# Surrogate-model predictions for possibly hypothetical materials

ML-DFT-r2SCAN gives AlN(000-1) covered by Ni2Si an energy per unit interface area of 2.39 J/m^2.